Surrogate-model predictions

trigonal silver subfluoride (01-11)/tetragonal lanthanum oxytelluride (103) stack
functional: ML-r2SCAN+rVV10
remark: this method failed a lab check: work of separation
work per unit area to separate the interface into two free surfaces: 1.3 J/m^2

R-3m GeSb2Te4(0001) on P63mc ZnS(10-10) [4H polytype]
functional: ML-r2SCAN+rVV10
work per unit area to separate the interface into two free surfaces: 0.3 J/m^2

R-3m Ba3P2O8(0001) on P4/nmm LaSF(001)
functional: ML-r2SCAN+rVV10
work per unit area to separate the interface into two free surfaces: 0.3 J/m^2

cubic ZrIr3(100)/cubic platinum diphosphide (110) stack
functional: ML-r2SCAN+rVV10
remark: this method failed a lab check: work of separation
work per unit area to separate the interface into two free surfaces: 4.2 J/m^2

tetragonal tantalum dioxide (101)/monoclinic molybdenum dioxide (010) stack
functional: ML-r2SCAN+rVV10
work per unit area to separate the interface into two free surfaces: 2.3 J/m^2

tetragonal Ti5Se4(100)/cubic potassium bromide (100) stack
functional: ML-r2SCAN+rVV10
remark: this method failed a lab check: work of separation
work per unit area to separate the interface into two free surfaces: 0.3 J/m^2

hexagonal ruthenium(0001)/rhombohedral KErS2(0001) stack
functional: ML-r2SCAN+rVV10
remark: this method failed a lab check: work of separation
work per unit area to separate the interface into two free surfaces: 0.4 J/m^2

Pm-3n Mo3Si(110) on I-42d ZnSnP2(110)
functional: ML-r2SCAN+rVV10
remark: this method failed a lab check: work of separation
work per unit area to separate the interface into two free surfaces: 3.1 J/m^2

cubic zirconium nitride (100)/zircon-type zirconium silicate (110) stack
functional: ML-r2SCAN+rVV10
remark: this method failed a lab check: work of separation
work per unit area to separate the interface into two free surfaces: 1 J/m^2

TiN(001) on WSi2(101) (molybdenum disilicide structure)
functional: ML-r2SCAN+rVV10
remark: this method has passed no lab check, and failed one on pairs that react
reversible work per unit area to separate the interface into two free surfaces: 1.8 J/m^2

Fm-3m Co2FeAl(110) on P-62m Pd2Ge(10-10)
functional: ML-r2SCAN+rVV10
work per unit area to separate the interface into two free surfaces: 3.4 J/m^2

cubic magnesium selenide (100)/orthorhombic silicon diselenide (010) stack
functional: ML-r2SCAN+rVV10
work per unit area to separate the interface into two free surfaces: 0.2 J/m^2

monoclinic tantalum diantimonide (001)/δ-NbN(100) stack
functional: ML-r2SCAN+rVV10
work per unit area to separate the interface into two free surfaces: 2.2 J/m^2

fcc rhodium(111)/trigonal Ti3O(10-10) stack
functional: ML-r2SCAN+rVV10
work per unit area to separate the interface into two free surfaces: 5 J/m^2

P6/mmm TaB2(10-12) on Pm-3m TiRe(110)
functional: ML-r2SCAN+rVV10
work per unit area to separate the interface into two free surfaces: 4.9 J/m^2

nickel(001) coating on platinum silicide (111) (MnP structure)
functional: ML-r2SCAN+rVV10
remark: this method has passed no lab check, and failed one on pairs that react
reversible work per unit area to separate the interface into two free surfaces: 3.8 J/m^2

hexagonal tantalum diboride (0001)/titanium dioxide (101) (P42/mnm) stack
functional: ML-r2SCAN+rVV10
remark: this method failed a lab check: work of separation
work per unit area to separate the interface into two free surfaces: 3.2 J/m^2

antiperovskite K3OI(110)/monoclinic zirconium triselenide (001) stack
functional: ML-r2SCAN+rVV10
work per unit area to separate the interface into two free surfaces: 0.3 J/m^2

hafnium(0001) coating on strontium oxide (110) (rock salt structure)
functional: ML-r2SCAN+rVV10
remark: this method failed a lab check: a work of adhesion's change between two substrates
reversible work per unit area to separate the interface into two free surfaces: 2.3 J/m^2

tetragonal Hf3Si2(110)/tetragonal niobium arsenide (001) stack
functional: ML-r2SCAN+rVV10
work per unit area to separate the interface into two free surfaces: 4.7 J/m^2

B20 PdGa(100)/tetragonal titanium aluminide (101) stack
functional: ML-r2SCAN+rVV10
work per unit area to separate the interface into two free surfaces: 3.1 J/m^2

cubic tantalum carbide (100)/trigonal zirconium disulfide (0001) stack
functional: ML-r2SCAN+rVV10
remark: this method failed a lab check: work of separation
work per unit area to separate the interface into two free surfaces: 1 J/m^2

trirutile magnesium antimonate (100)/orthorhombic aluminum tantalate (010) stack
functional: ML-r2SCAN+rVV10
work per unit area to separate the interface into two free surfaces: 1.2 J/m^2

orthorhombic yttrium monosilicide (111)/titanium disilicide (111) (Fddd) stack
functional: ML-r2SCAN+rVV10
work per unit area to separate the interface into two free surfaces: 2.2 J/m^2

Pnnm CrB4(101) on Fd-3m C(100)
functional: ML-r2SCAN+rVV10
remark: this method failed a lab check: work of separation
work per unit area to separate the interface into two free surfaces: 5.8 J/m^2

P63/mmc Sr(0001) on Cmcm ScGe(001)
functional: ML-r2SCAN+rVV10
work per unit area to separate the interface into two free surfaces: 1.4 J/m^2

rhombohedral La4Ti3O12(01-12)/rhombohedral indium monoselenide (0001) stack
functional: ML-r2SCAN+rVV10
work per unit area to separate the interface into two free surfaces: 0.3 J/m^2

R-3m GeSb2Te4(0001) on R-3 MgPSe3(0001)
functional: ML-r2SCAN+rVV10
work per unit area to separate the interface into two free surfaces: 0.2 J/m^2

cubic cobalt monosilicide (111)/titanium dioxide (101) (P42/mnm) stack
functional: ML-r2SCAN+rVV10
remark: this method failed a lab check: work of separation
work per unit area to separate the interface into two free surfaces: 1.6 J/m^2

I4/mmm MoSi2(001) on P42/mnm RuO2(110)
functional: ML-r2SCAN+rVV10
work per unit area to separate the interface into two free surfaces: 3.6 J/m^2

hexagonal magnesium(0001)/layered antiperovskite Na4OI2(001) stack
functional: ML-r2SCAN+rVV10
remark: this method failed a lab check: work of separation
work per unit area to separate the interface into two free surfaces: 0.2 J/m^2

Ca(001) on VC(001) (rock salt structure)
functional: ML-r2SCAN+rVV10
remark: this method has passed no lab check, and failed one on pairs that react
reversible work per unit area to separate the interface into two free surfaces: 1.8 J/m^2